# Neural-network predictions for known or invented materials (not simulated directly)

C<sub>4</sub>H<sub>12</sub>As<sub>2</sub>O<sub>2</sub>Zn [C2/c, #15] / ML-DFT-HSE06 / estimated least direct gap: 5.2 eV
C6H13FO5 [P21] / ML-GW (G₀W₀@r2SCAN) / estimated least direct gap: 9.1 eV
palladium tetrafluoride [P2<sub>1</sub>/c, #14] / ML-DFT-HSE06 / estimated least direct gap: 3.0 eV
Mn<sub>2</sub>HgCuO<sub>6</sub> [C2/m, #12] / ML-r2SCANh / estimated least direct gap: 2.5 eV
AlGaYHoO<sub>6</sub> [P-1, #2] / ML-DFT-HSE06 (remark: 4f levels left out) / estimated least direct gap: 6.7 eV
Sc<sub>2</sub>Mn<sub>6</sub>O<sub>9</sub> [P-31m, #162] / ML-DFT-r2SCAN / estimated least direct gap: 2.2 eV
CaTi<sub>2</sub>O<sub>10</sub>Sb<sub>2</sub> [Fdd2, #43] / ML-DFT-HSE06 / estimated least direct gap: 4.0 eV
KPO<sub>2</sub>H<sub>2</sub> [Pnma, #62] / ML-DFT-r2SCAN / estimated least direct gap: 6.0 eV
CoMg<sub>3</sub>O<sub>4</sub> [R-3m, #166] / ML-r2SCAN+U / estimated least direct gap: 3.5 eV
Cd<sub>5</sub>Te<sub>4</sub>Se [Imm2, #44] / ML-DFT-HSE06 / estimated least direct gap: 1.4 eV
KFeRhO6 [P312] / ML-r2SCAN+U / estimated least direct gap: 0.5 eV
FeSCl [R3m] / ML-HSE06+D3 / estimated least direct gap: 2.2 eV